Neural-network predictions for real and hypothetical materials (not simulated directly):

Formula, Symmetry, System, Theory, Result
LaHf31C31H, "P2_1/m, monoclinic", -, ML-r2SCAN, bulk modulus K 235 GPa
Ca6RhSb2, P-62m, (10-11) surface, ML-r²SCAN+rVV10, electron work function 2.77 eV